Surrogate-model predictions

When a film of I4_1md NbAs(001) on P4/mmm CoPt(001) is calculated with estimated r²SCAN+rVV10, the work of separation is 4.6 J/m².
We ran estimated r²SCAN+rVV10 on a film of P6_3/mmc Cd(0001) on I-4 Ni3P(100) and found that its work of separation is 1.9 J/m².
When a film of P6_3/mmc Mg(10-11) on P4_2/mnm MoO2(100) is calculated with estimated r²SCAN+rVV10, the work of separation is 2.2 J/m².
We ran estimated r²SCAN+rVV10 on Pm-3m YAg(110) on F-43m YNiSb(110) (remark: this method failed a lab check: work of separation) and found that its work of separation is 2.2 J/m².
When Cmcm CaSO4(001) on I4/mmm Th2N2Te(101) is calculated with estimated r²SCAN+rVV10, the work of separation is 0.6 J/m².
When I-42d MgSiAs2(001) on P-3m1 CaMg2As2(10-11) is calculated with estimated r²SCAN+rVV10, the work of separation is 0.7 J/m².
We ran estimated r²SCAN+rVV10 on a film of Fm-3m CeO2(110) on P4/nmm BiOI(001) and found that its work of separation is 0.3 J/m².
When a film of Fm-3m Cu(111) on I4/mmm MoSi2(001) is calculated with estimated r²SCAN+rVV10, the work of separation is 3.4 J/m².
We ran estimated r²SCAN+rVV10 on a film of Pm-3m ScPd3(110) on Pnma CaTiO3(100) (remark: this method failed a lab check: work of separation) and found that its work of separation is 2 J/m².
When a film of I4/mmm Sr2TiO4(001) on Pm-3m KZnF3(100) is calculated with estimated r²SCAN+rVV10, the work of separation is 2.1 J/m².
We ran estimated r²SCAN+rVV10 on a film of Fm-3m Al(100) on P6_3/mmc PdTe(10-11) and found that its work of separation is 2 J/m².
When a film of P6_3/mmc Ta2GaC(0001) on P6_3/mmc ScTe(10-10) is calculated with estimated r²SCAN+rVV10, the work of separation is 1.6 J/m².
We ran estimated r²SCAN+rVV10 on a film of Fm-3m Pt(110) on P6_3/mmc Zn(0001) and found that its work of separation is 4.1 J/m².
When a film of P-6m2 ZrTe(10-10) on P-31m Ta2N(0001) is calculated with estimated r²SCAN+rVV10, the work of separation is 2.4 J/m².
We ran estimated r²SCAN+rVV10 on P-62m Pt2Ge(11-21) on P63/mmc Mg(10-11) and found that its work of separation is 2.9 J/m².
We ran estimated r²SCAN+rVV10 on a film of Fm-3m Cu(100) on I-42d CuBS2(101) (remark: this method failed a lab check: work of separation) and found that its work of separation is 1.9 J/m².